Within ML-r2SCAN+SOC, GdNSZn (P4/nmm) is found to have a SOC-induced valence-band spin splitting of 0.00 meV.
Within ML-r2SCAN+rVV10 and r2SCAN, Cd2Mg2SSe3 (C2) is found to have a largest piezoelectric energy harvesting (PEH) figure of merit of 1.37 GPa.
Within ML-r2SCAN+rVV10, Ca6O4Sn3Sr3Te8 (P-1) is found to have a density-of-states mass m_d* for holes of 1.28 mₑ.
Co2Lu (Fd-3m) was studied in ML-DFT-r2SCAN, where its total magnetic moment per atom equals 0.793 μB per atom.